We used a machine-learned model to estimate what the named method would give for every value below; these are not calculations or measurements. Some random noise has been added.

In the ML-predicted r2SCAN+rVV10 description of the In(101)-on-ScPO4(100) (zircon structure) interface carrying 2/3 ML of C (remark: this method failed a lab check: a work of adhesion's change between two substrates), the relaxed separation work (lower of the values for leaving the impurity on the film or on the substrate) is 0.5 J/m².
Modelling the sulfur–arsenic complex (S(Ge)–As(Ge)) in diamond-cubic germanium (Fd-3m) with ML-predicted hybrid DFT (HSE06), one finds that the E_bind (positive = bound) for neutral pair from neutral constituents is 0.9 eV.
According to ML-predicted hybrid DFT (HSE06), the binding energy (separated minus paired, all defects neutral) for the nearest-neighbour pair of an added Ru atom on top of the layer and Na occupying one Mo site in 1L MoS2 equals about 2.7 eV.
As for the complex formed by a Hf atom occupying a Si lattice site and a Sb atom occupying a C lattice site in 4H-SiC, the E_b (> 0 is attractive) for neutral pair from neutral constituents with ML-predicted hybrid DFT (HSE06) comes out at -0.1 eV.
For a S–S defect pair (S(i)–S(Se)) in ZnSe, ML-predicted hybrid DFT (HSE06) gives the complex binding energy (neutral pair from neutral constituents, positive = bound) as about 0.6 eV.
In ML-predicted DFT (r2SCAN), the relaxed work of separation (cost per unit area of detaching the film, with the impurity on the more favourable face) associated with a film of Re(0001) on WO3(010) (monoclinic tungsten trioxide structure) with 9.0 Al atoms per square nanometre at the interface (remark: not checked against measurements) is 1.6 J/m².
Evaluating the association energy for neutral pair from neutral constituents (positive = bound) for a pair made of a N-for-Si substitution and Nb at an interstitial site in zinc blende Si$_{0.5}$Ge$_{0.5}$ (F$\bar{4}$3m, an ordered alloy) with ML-predicted hybrid DFT (HSE06) gives about 2.3 eV.
Here the separation energy per unit area (after relaxation, impurity kept on the side that minimizes the energy) for Mo2C(111) (ζ-Fe2N structure) covered first with H at 11.2 atoms per nm² and then with In(101) (remark: this method has passed no lab check, and failed one on pairs that react) is given by ML-predicted r2SCAN+rVV10 as about 1.0 J/m².
Checked the ML-predicted hybrid DFT (HSE06) E_bind (energy cost of separating the pair) for neutral defects for the (Nb_i + La_Si) complex in zinc-blende SiGe (F-43m, no. 216, compositionally ordered alloy) and got about 1.88 eV.
In ML-predicted hybrid DFT (HSE06), the binding energy of the added interstitial associated with the complex formed when the Zn interstitial joins a vacancy with four Se on neighbouring lattice sites in diamond cubic Si (Fd-3m) (remark: all defects neutral) is 0.7 eV.
What does ML-predicted r2SCAN+rVV10 give for the work of adhesion (energy per area to part the interface into relaxed surfaces, leaving the impurity where the energy is lower) of Cd(0001) bonded to HfO2(001) (tetragonal zirconia structure) with 12.3 atoms/nm² of Cr in between (remark: this method failed a lab check: a work of adhesion's change between two substrates)? about 1.6 J/m².
Next is Cr at an interstitial site at the Si(001) face beneath a layer of Sc (hcp) (remark: an idealized interface), where ML-predicted DFT (r2SCAN) puts the bulk-to-interface segregation energy at -2.0 eV.
Estimated relaxed work of separation (cost per unit area of detaching the film, with the impurity on the more favourable face) for W(110) on NbN(110) (rock salt structure) with O at a coverage of 2/3 ML trapped beneath the film (remark: this method has passed no lab check, and failed one on pairs that react) (ML-predicted r2SCAN+rVV10): 1.3 J/m².
With the ML-predicted DFT (r2SCAN) functional, the relaxed separation work (lower of the values for leaving the impurity on the film or on the substrate) for the Re(0001)/La2SiO5(-101) (X1 oxyorthosilicate structure) junction incorporating a sheet density of 1.1e15 O atoms per cm² (remark: not checked against measurements) works out to 0.2 J/m².
When a N substitutional on O neighboring the Hf vacancy (NO–VHf) in m-hafnium oxide is treated with ML-predicted hybrid DFT (HSE06), the binding energy (positive if they attract) (between neutral defects) is about 2.3 eV.
We consider the copper–scandium complex (Cu_i–Sc_i) in MgO (magnesium oxide) (Fm-3m, cubic), for which the ML-predicted hybrid DFT (HSE06) pairing energy (positive = bound) for neutral defects is 2.1 eV.
